A fitted model's guesses (not first-principles results)

With ML-r²SCAN with HSE06 band edges, we obtain for WIr3 on α-Ga2O3(0001) (remark: this method failed a lab check) an electron barrier of 1.19 eV. Calculations on Pt2Ge on 4H-SiC(000-1) with ML-r²SCAN with HSE06 band edges (remark: this method failed a lab check) yield an electron barrier of 1.03 eV. Calculations on the 4H-SiC(0001)–PtSb interface with ML-r²SCAN with HSE06 band edges (remark: this method failed a lab check) yield an electron barrier of 1.59 eV. With ML-r²SCAN with HSE06 band edges, we obtain for TaRu on 3C-SiC(110) (remark: this method failed a lab check) an electron barrier of 0.61 eV. With ML-r²SCAN with HSE06 band edges, we obtain for the SiGe(110)–ZrVSi interface (remark: this method failed a lab check) an electron barrier of 0.56 eV. Calculations on Ta5Sb4 on ZnO(000-1) with ML-r²SCAN with HSE06 band edges (remark: this method failed a lab check) yield an electron barrier of 0.26 eV. With ML-r²SCAN with HSE06 band edges, we obtain for PdCu on 3C-SiC(001) (remark: this method failed a lab check) an electron barrier of 0.71 eV. With ML-r²SCAN with HSE06 band edges, we obtain for IrSn on α-Ga2O3(11-20) (remark: this method failed a lab check) an electron barrier of 0.88 eV. Calculations on Pd5In3 on Si(110), with segregated Ga with ML-r²SCAN with HSE06 band edges (remark: this method failed a lab check) yield an electron barrier of 0.63 eV. With ML-r²SCAN with HSE06 band edges, we obtain for TaNi2Ga on AlN(000-1) (remark: this method failed a lab check) an electron barrier of 2.66 eV. Calculations on Mo5Si3 on AlP(001) with ML-r²SCAN with HSE06 band edges (remark: this method failed a lab check) yield an electron barrier of 0.72 eV. Calculations on TiB2 on 3C-SiC(001) with ML-r²SCAN with HSE06 band edges (remark: this method failed a lab check) yield an electron barrier of 0.32 eV. Calculations on the Ga2AsP(001)–ScAu interface with ML-r²SCAN with HSE06 band edges (remark: this method failed a lab check) yield an electron barrier of 0.75 eV. With ML-r²SCAN with HSE06 band edges, we obtain for the Ge(110)–ScNiSi interface (remark: this method failed a lab check) an electron barrier of 0.43 eV. Calculations on the Si(100)–W2B interface with ML-r²SCAN with HSE06 band edges (remark: this method failed a lab check) yield an electron barrier of 0.49 eV. With ML-r²SCAN with HSE06 band edges, we obtain for the ZnO(000-1)–ZrMo2 interface (remark: this method failed a lab check) an electron barrier of 0.14 eV. Calculations on the SiGe(110)–Pt3Zn interface with ML-r²SCAN with HSE06 band edges (remark: this method failed a lab check) yield an electron barrier of 0.83 eV. Calculations on the Si(111)–Y2C interface, with segregated La with ML-r²SCAN with HSE06 band edges (remark: this method failed a lab check) yield an electron barrier of 0.32 eV. With ML-r²SCAN with HSE06 band edges, we obtain for the O-terminated diamond(111)–TaIr interface (remark: this method failed a lab check) an electron barrier of 3.63 eV. Calculations on the ZnO(10-10)–CoSi2 interface with ML-r²SCAN with HSE06 band edges (remark: this method failed a lab check) yield an electron barrier of -0.15 eV. Calculations on the N-terminated diamond(100)–Pt interface with ML-r²SCAN with HSE06 band edges (remark: this method failed a lab check) yield an electron barrier of 3.24 eV. With ML-r²SCAN with HSE06 band edges, we obtain for the ZnSe(001)–MgRh interface (remark: this method failed a lab check) an electron barrier of 0.93 eV. Calculations on the BeTe(110)–GdSi2 interface with ML-r²SCAN with HSE06 band edges (remark: this method failed a lab check; 4f levels left out) yield an electron barrier of 1.70 eV. Calculations on the Si(100)–Sc5Si3 interface, with segregated N with ML-r²SCAN with HSE06 band edges (remark: this method failed a lab check) yield an electron barrier of 0.19 eV.